crystal  space group  case  theory  ionisation energy [eV]
CsGeSe2S  P-1  (001) face  ML-r2SCAN+rVV10  4.79